Values estimated by a neural network for real and hypothetical materials.

Calculations on Co3Ga2Ge in Cmmm with ML-DFT (PBEsol) yield an intrinsic resistivity at 300 K of 11.4 μΩ·cm.

Calculations on YPt2Sn in P63/mmc with ML-PBEsol + spin-orbit coupling yield an intrinsic resistivity at 300 K of 19.5 μΩ·cm.

Calculations on HfAu2 in Cmmm with ML-r2SCAN meta-GGA yield an intrinsic resistivity at 300 K of 21.5 μΩ·cm.

Calculations on SrGa4 in I4/mmm with ML-r2SCAN meta-GGA yield an intrinsic resistivity at 300 K of 19.7 μΩ·cm.